Surrogate-model predictions for real and hypothetical materials (not calculations).

Formula	Space group	Case	Method	Result
(110)-oriented tetragonal Ba8Hf3Hg6Sb2P5 surface	I4/mmm, no. 139	-	an ML model of the study of adsorption in HSE06+D4 (starting from r2SCAN's structures)	E_ads(H) from HSE06+D4 -0.64 eV
(11-21)-oriented hexagonal chromium germanide Cr2Ge surface	P-62m, no. 189	-	ML-RPBE	DFT-RPBE CO adsorption energy -1.53 eV
LiAgO	I4/mmm	(100) surface	ML-RPBE	ΔE_H (RPBE) 0.04 eV
(110)-oriented orthorhombic barium silver germanide BaAgGe surface	Imm2, no. 44	-	an ML model of the study of adsorption in HSE06 (starting from r2SCAN's structures)	HSE06 adsorption energy of S -1.85 eV
(01-14)-oriented trigonal Ta4Nb2SbTe2 surface	P-3m1, no. 164	-	ML-RPBE	ΔE_O (RPBE) -1.63 eV
(101)-oriented tetragonal hafnium aluminum germanide HfAl2Ge surface	I4/mmm, no. 139	-	ML-RPBE	DFT-RPBE CO adsorption energy -1.09 eV
(010)-oriented monoclinic calcium cobalt germanide Ca2Co3Ge5 surface	C2/c, no. 15	-	ML-RPBE	DFT-RPBE OOH adsorption energy 2.40 eV
(100)-oriented orthorhombic Y-Pt-Cu compound Y2Pt2Cu surface	Immm, no. 71	-	ML-DFT (r2SCAN)	*CO adsorption energy ΔE from r2SCAN -1.66 eV
Na2O3	Fdd2	(110) surface	an ML model of the study of adsorption in HSE06 (starting from r2SCAN's structures)	OH adsorption energy (HSE06) 0.81 eV
(0001)-oriented trigonal Ga-Pt-Cu-Au compound GaPt2Cu12Au21 surface	P-3m1, no. 164	-	ML-DFT (r2SCAN)	*CO adsorption energy ΔE from r2SCAN -0.52 eV
InPbBi	Pnma	(011) surface	ML-RPBE	DFT-RPBE CO adsorption energy 0.00 eV
(100)-oriented cubic palladium sulfide PdS2 surface	Pa-3, no. 205	-	ML-DFT (r2SCAN)	energy of sulfur adsorption with the regularized-restored SCAN (r²SCAN) functional 0.52 eV
SiAs2	P21/c	(001) surface	an ML model of the study of adsorption in HSE06+D4 (starting from r2SCAN+rVV10's structures)	E_ads(O) from HSE06+D4 1.35 eV
(213)-oriented tetragonal scandium thorium nitride Sc2ThN3 surface	I4/mmm, no. 139	-	ML-DFT (r2SCAN)	*CH3 adsorption energy ΔE from r2SCAN -0.22 eV
La3B2N5	P21/c	(121) surface	ML-RPBE	ΔE_S (RPBE) -1.31 eV
(10-10)-oriented hexagonal tin tantalum nitride SnTa3N2 surface	P6_3/mmc, no. 194	-	ML-DFT (r2SCAN)	energy of fluorine adsorption with the regularized-restored SCAN (r²SCAN) functional -1.93 eV
(113)-oriented tetragonal magnesium scandium vanadium nitride MgScVN4 surface	P4_122, no. 91	-	ML-RPBE	ΔE_H (RPBE) -1.20 eV
(123)-oriented orthorhombic Ho-Pd-Ga compound Ho3Pd3Ga8 surface	Immm, no. 71	-	ML-DFT (r2SCAN)	energy of hydrogen adsorption with the regularized-restored SCAN (r²SCAN) functional -0.40 eV
Ti2Ge3Si	C2221	(111) surface	an ML model of the study of adsorption in HSE06+D4 (starting from r2SCAN+rVV10's structures)	adsorption energy E_ads of HCOO calculated using HSE06 with the D4 dispersion correction -2.27 eV
Nb2Ni2C3	C2/m	(311) surface	ML-BEEF-vdW, on RPBE's structures	BEEF-vdW-computed energy of adsorption for CO -1.43 eV
(221)-oriented cubic aluminum silicide Al3Si7 surface	Im-3m, no. 229	-	ML-DFT (r2SCAN)	energy of hydrogen adsorption with the regularized-restored SCAN (r²SCAN) functional -0.43 eV
(11-23)-oriented rhombohedral La-Ir-Zn-Al compound LaIrZnAl surface	R3m, no. 160	-	an ML model of the study of adsorption in HSE06 (starting from r2SCAN's structures)	HSE06 adsorption energy of H -0.74 eV
(001)-oriented triclinic platinum molybdenum sulfide PtMo6S8 surface	P1, no. 1	-	ML-RPBE	ΔE_H (RPBE) -0.05 eV
(11-20)-oriented trigonal La2GeAuBi2 surface	P31m, no. 157	-	ML-RPBE	ΔE_H (RPBE) -0.13 eV
(102)-oriented orthorhombic uranium cobalt nickel hydride UCoNi2H6 surface	Amm2, no. 38	-	an ML model of the study of adsorption in HSE06+D4 (starting from r2SCAN's structures)	adsorption energy E_ads of CO calculated using HSE06 with the D4 dispersion correction -1.72 eV
(11-20)-oriented hexagonal ytterbium silicide Yb5Si3 surface	P6_3/mcm, no. 193	-	ML-DFT (r2SCAN)	energy of hydrogen adsorption with the regularized-restored SCAN (r²SCAN) functional -0.96 eV
BaCaCd4	P6/mmm	(11-21) surface	ML-RPBE	ΔE_H (RPBE) -0.05 eV
(211)-oriented cubic La-Rh-In compound LaRh4In surface	F-43m, no. 216	-	ML-DFT (r2SCAN)	energy of hydrogen adsorption with the regularized-restored SCAN (r²SCAN) functional -0.83 eV
(112)-oriented tetragonal niobium tin arsenide NbSnAs surface	P4/nmm, no. 129	-	ML-RPBE	ΔE_H (RPBE) -0.28 eV
(30-2)-oriented monoclinic yttrium copper hafnium oxide Y2CuHfO6 surface	P2_1/c, no. 14	-	an ML model of the study of adsorption in HSE06+D4 (starting from r2SCAN's structures)	E_ads(H) from HSE06+D4 -1.41 eV
CaIrIn3	Pm-3m	(211) surface	ML-RPBE	ΔE_H (RPBE) -0.48 eV
(100)-oriented tetragonal Zr-Ni-Pt compound Zr3Ni8Pt surface	I4/m, no. 87	-	an ML model of the study of adsorption in HSE06 (starting from r2SCAN's structures)	CO adsorption energy (HSE06) -2.21 eV